Note: every value here is a machine-learned estimate of the named method's result; none was calculated or measured. Some random noise has been added.

Question: For a Cr atom occupying a Si lattice site paired with a vanadium atom occupying a Ge lattice site in zinc-blende SiGe (No. 216, long-range-ordered alloy), what is the binding energy for neutral defects (> 0 is attractive) in ML-HSE06? Answer: about 3.06 eV.
The ML-HSE06 data give the pair binding energy (neutral pair from neutral constituents, positive if bound) for Au on Si's site next to La on Ge's site in zinc-blende SiGe (F-43m, an ordered alloy) as about 1.8 eV.
This section concerns the complex formed when N at an interstitial site joins a complex of one vacancy and two Sn on adjoining lattice sites in diamond cubic Si, whose interstitial trapping energy (energy before capture minus energy after, neutral charge states throughout) in ML-HSE06 is 3.4 eV.
For a system consisting of the vacancy-dopant cluster S2NV in diamond-cubic Ge (Fd-3m, cubic), the ML-HSE06 cluster binding energy (isolated neutral vacancy and dopants minus the neutral cluster) is 5.95 eV.
Q: What is the ML-HSE06 binding energy (positive if they attract) (between neutral defects) for the complex formed by a substitutional Y impurity and Ta at an interstitial site (Y_Si–Ta_i) in silicon-I? A: 2.1 eV.
The incremental binding energy (separate cluster and interstitial minus the combined complex, all neutral) that ML-HSE06 assigns to the defect in diamond-cubic germanium (Fd-3m, no. 227) made by adding the F interstitial to the dopant-decorated vacancy As2V is about 1.6 eV.
With ML-HSE06, the trapping energy (energy released when the neutral cluster binds one more neutral interstitial) for Si containing interstitial Cl attached to a vacancy with two Se on neighbouring lattice sites is 4.22 eV.
If ML-HSE06 is used for a vacancy–Pt defect pair (V_Ge–Pt_i) in zinc-blende Si0.5Ge0.5 (F-43m, #216, ordered alloy), the resulting binding energy (neutral pair from neutral constituents, isolated defects minus complex) is 3.8 eV.
If you need the pair binding energy (> 0 is attractive) for neutral defects for a vanadium atom occupying a germanium lattice site paired with an interstitial iron atom in zinc blende SiGe (ordered alloy), ML-HSE06 gives 1.5 eV.
For a fluorine substitutional on silicon paired with a palladium substitutional on germanium in zinc-blende Si0.5Ge0.5 (an ordered alloy), the Eb for neutral defects (energy released on pairing) expected from ML-HSE06 is 1.9 eV.
The binding energy for neutral defects (isolated defects minus complex) that ML-HSE06 assigns to the O_Ge–P_Si complex in zincblende SiGe (ordered arrangement of the alloy atoms) is 1.3 eV.
Result for a complex of one vacancy and one Be on adjoining lattice sites in diamond-cubic Ge (Fd-3m) with an extra Li atom between lattice sites attached (remark: all defects neutral), ML-HSE06 level, incremental interstitial binding energy: 2.0 eV.
For the E_bind for neutral defects (isolated defects minus complex) for the (Al_Ge–Ta_Ge) defect complex in zinc-blende Si0.5Ge0.5 (chemically ordered alloy), the ML-HSE06 value is about 1.08 eV.
This section concerns the complex formed by a substitutional chromium atom and the manganese interstitial (Cr_Si–Mn_i) in silicon, whose binding energy (neutral defects, > 0 is attractive) in ML-HSE06 is 2.68 eV.
